Learned estimates of DFT results for real and hypothetical materials (not calculations).

the Al0.9375In0.0625N/Ga0.8125In0.1875N interface (substrate: Al0.875Ga0.125N(10−10)) was studied in ML-HSE06 with spin–orbit coupling (remark: this method failed a lab check), where its VBM of In0.0625Al0.9375N relative to In0.1875Ga0.8125N equals -1.0 eV.

Within ML-HSE06 with spin–orbit coupling, the Al0.0625In0.9375As/In0.4375Al0.1875Ga0.375As0.4375Sb0.5625 interface (substrate: GaSb(110)) (remark: this method failed a lab check) is found to have a VBM of In0.9375Al0.0625As relative to In0.4375Al0.1875Ga0.375As0.4375Sb0.5625 of -0.3 eV.

Within ML-HSE06 with spin–orbit coupling, the In0.875Al0.125As0.125P0.875/GaSb interface (substrate: InP(001)) (remark: this method failed a lab check) is found to have a VBM of In0.875Al0.125As0.125P0.875 relative to GaSb of -1.2 eV.

Within ML-HSE06 with spin–orbit coupling, the GaSb/In0.125Al0.875As0.5625Sb0.4375 interface (substrate: InP(001)) (remark: this method failed a lab check) is found to have a VBM of GaSb relative to In0.125Al0.875As0.5625Sb0.4375 of 0.9 eV.

the GaSb0.3125As0.6875/Ga0.4375Al0.5625As interface (substrate: In0.25Al0.75P(001)) was studied in ML-HSE06 with spin–orbit coupling (remark: this method failed a lab check), where its VBM of GaAs0.6875Sb0.3125 relative to Al0.5625Ga0.4375As equals 0.8 eV.

Within ML-HSE06 with spin–orbit coupling, the AlSb/Al0.8125In0.1875Sb interface (substrate: In0.25Ga0.75Sb(001)) (remark: this method failed a lab check) is found to have a VBM of AlSb relative to In0.1875Al0.8125Sb of -0.1 eV.

the AlAs0.0625P0.375Sb0.5625/AlP interface (substrate: InP(110)) was studied in ML-HSE06 with spin–orbit coupling (remark: this method failed a lab check), where its VBM of AlAs0.0625P0.375Sb0.5625 relative to AlP equals 0.6 eV.

the GaSb0.875As0.125/In0.25Al0.75As0.875P0.125 interface (substrate: InAs0.0625P0.9375(001)) was studied in ML-HSE06 with spin–orbit coupling (remark: this method failed a lab check), where its VBM of GaAs0.125Sb0.875 relative to In0.25Al0.75As0.875P0.125 equals 1.1 eV.

the Ga0.875Al0.125As/GaP0.375As0.625 interface (substrate: Al0.4375Ga0.5625As(110)) was studied in ML-HSE06 with spin–orbit coupling (remark: this method failed a lab check), where its VBM of Al0.125Ga0.875As relative to GaAs0.625P0.375 equals 0.0 eV.

Within ML-HSE06 with spin–orbit coupling, the AlP0.625As0.375/Al0.5Ga0.5As0.1875P0.8125 interface (substrate: GaAs0.6875Sb0.3125(110)) (remark: this method failed a lab check) is found to have a VBM of AlAs0.375P0.625 relative to Al0.5Ga0.5As0.1875P0.8125 of -0.2 eV.

the Ge/Si0.6875Ge0.1875Sn0.125 interface (substrate: GaAs(110)) was studied in ML-HSE06 with spin–orbit coupling (remark: this method failed a lab check), where its VBM of Ge relative to Si0.6875Ge0.1875Sn0.125 equals 0.3 eV.

Within ML-HSE06 with spin–orbit coupling, AlSb/AlAs0.5Sb0.5 on InAs(001) (remark: this method failed a lab check) is found to have a VBM of AlSb relative to AlAs0.5Sb0.5 of 0.2 eV.

Within ML-HSE06 with spin–orbit coupling, Si0.84375Ge0.15625/Al0.0625Ga0.9375As on Si0.25Ge0.75(001) (remark: this method failed a lab check) is found to have a VBM of Si0.84375Ge0.15625 relative to Al0.0625Ga0.9375As of 0.0 eV.

Within ML-HSE06 with spin–orbit coupling, ZnS0.6875Te0.3125/GaAs0.75Sb0.25 on In0.1875Al0.1875Ga0.625As(110) (remark: this method failed a lab check) is found to have a VBM of ZnS0.6875Te0.3125 relative to GaAs0.75Sb0.25 of -0.8 eV.

the AlAs/Ga0.875Al0.125As interface (substrate: GaAs(110)) was studied in ML-HSE06 with spin–orbit coupling (remark: this method failed a lab check), where its VBM of AlAs relative to Al0.125Ga0.875As equals -0.5 eV.

Within ML-HSE06 with spin–orbit coupling, the Ga0.6875Al0.3125P/Ga0.75In0.25As interface (substrate: GaAs(001)) (remark: this method failed a lab check) is found to have a VBM of Al0.3125Ga0.6875P relative to In0.25Ga0.75As of -0.6 eV.

Within ML-HSE06 with spin–orbit coupling, the Ga0.1875Al0.8125P/In0.125Al0.3125Ga0.5625As interface (substrate: GaAs0.875P0.125(001)) (remark: this method failed a lab check) is found to have a VBM of Al0.8125Ga0.1875P relative to In0.125Al0.3125Ga0.5625As of -0.7 eV.

CdS0.5625Se0.4375/In0.5Al0.5As0.75Sb0.25 on InP(001) was studied in ML-HSE06 with spin–orbit coupling (remark: this method failed a lab check), where its VBM of CdS0.5625Se0.4375 relative to In0.5Al0.5As0.75Sb0.25 equals -1.2 eV.

the In0.1875Al0.125Ga0.6875P/Al0.25In0.75P interface (substrate: GaAs(001)) was studied in ML-HSE06 with spin–orbit coupling (remark: this method failed a lab check), where its VBM of In0.1875Al0.125Ga0.6875P relative to In0.75Al0.25P equals 0.1 eV.

Within ML-HSE06 with spin–orbit coupling, the Cd0.5Hg0.5S/MgSe0.9375S0.0625 interface (substrate: GaAs0.25Sb0.75(001)) (remark: this method failed a lab check) is found to have a VBM of Hg0.5Cd0.5S relative to MgS0.0625Se0.9375 of 0.6 eV.

Within ML-HSE06 with spin–orbit coupling, the Sn0.125Si0.875/Ge0.28125Si0.71875 interface (substrate: Si0.65625Ge0.34375(001)) (remark: this method failed a lab check) is found to have a VBM of Si0.875Sn0.125 relative to Si0.71875Ge0.28125 of 0.2 eV.

the InP0.5As0.5/In0.125Ga0.875As0.75Sb0.25 interface (substrate: GaAs0.4375Sb0.5625(110)) was studied in ML-HSE06 with spin–orbit coupling (remark: this method failed a lab check), where its VBM of InAs0.5P0.5 relative to In0.125Ga0.875As0.75Sb0.25 equals -0.4 eV.

Within ML-HSE06 with spin–orbit coupling, the In0.3125Al0.6875As0.6875Sb0.3125/Ga0.25Al0.75Sb interface (substrate: GaSb(001)) (remark: this method failed a lab check) is found to have a VBM of In0.3125Al0.6875As0.6875Sb0.3125 relative to Al0.75Ga0.25Sb of -0.2 eV.

In0.3125Ga0.6875As/Si0.625Ge0.25Sn0.125 on GaAs(110) was studied in ML-HSE06 with spin–orbit coupling (remark: this method failed a lab check), where its VBM of In0.3125Ga0.6875As relative to Si0.625Ge0.25Sn0.125 equals -0.1 eV.

In0.125Ga0.875N/InN on GaN(0001) was studied in ML-HSE06 with spin–orbit coupling (remark: this method failed a lab check), where its VBM of In0.125Ga0.875N relative to InN equals -0.7 eV.

the In0.25Al0.5625Ga0.1875As/In0.0625Al0.1875Ga0.75As0.375P0.625 interface (substrate: GaAs(110)) was studied in ML-HSE06 with spin–orbit coupling (remark: this method failed a lab check), where its VBM of In0.25Al0.5625Ga0.1875As relative to In0.0625Al0.1875Ga0.75As0.375P0.625 equals 0.1 eV.

Within ML-HSE06 with spin–orbit coupling, MgS/Al0.375Ga0.625As0.75Sb0.25 on GaAs(001) (remark: this method failed a lab check) is found to have a VBM of MgS relative to Al0.375Ga0.625As0.75Sb0.25 of -2.5 eV.

Within ML-HSE06 with spin–orbit coupling, In0.4375Al0.5625As/In0.8125Al0.1875As0.0625P0.9375 on ZnSe0.3125Te0.6875(110) (remark: this method failed a lab check) is found to have a VBM of In0.4375Al0.5625As relative to In0.8125Al0.1875As0.0625P0.9375 of 0.2 eV.

the In0.25Ga0.75As0.8125P0.1875/CdTe interface (substrate: InAs(001)) was studied in ML-HSE06 with spin–orbit coupling (remark: this method failed a lab check), where its VBM of In0.25Ga0.75As0.8125P0.1875 relative to CdTe equals 0.0 eV.

In0.375Al0.5Ga0.125As0.1875P0.8125/Hg0.375Zn0.625S on In0.375Al0.625P(001) was studied in ML-HSE06 with spin–orbit coupling (remark: this method failed a lab check), where its VBM of In0.375Al0.5Ga0.125As0.1875P0.8125 relative to Hg0.375Zn0.625S equals 0.5 eV.

Within ML-HSE06 with spin–orbit coupling, In0.4375Al0.5625As/Si0.875Ge0.125 on InP(110) (remark: this method failed a lab check) is found to have a VBM of In0.4375Al0.5625As relative to Si0.875Ge0.125 of -0.4 eV.

the GaSb0.1875As0.8125/Ga0.125Al0.875As interface (substrate: In0.375Al0.625As(001)) was studied in ML-HSE06 with spin–orbit coupling (remark: this method failed a lab check), where its VBM of GaAs0.8125Sb0.1875 relative to Al0.875Ga0.125As equals 0.6 eV.